Properties predicted by machine learning for real and hypothetical materials (not first-principles results).

TiN(001) on Al-ended AlB2(0001) (aluminium diboride structure) was studied in ML-r²SCAN+rVV10 (remark: this method failed a lab check), where its work of separation equals 1.56 J m⁻².
the Ta2Si(112) (CuAl2 structure)–Au(001) interface was studied in ML-r²SCAN+rVV10 (remark: this method failed a lab check), where its work of separation equals 3.40 J m⁻².